# Values estimated by a neural network for possibly hypothetical materials (not first-principles results)

formula, functional, remark, ΔE_form [eV per atom]
a-Si18Ga15Ge8Te48Se11, ML-r²SCAN+D3, a learned potential made the glass, -0.13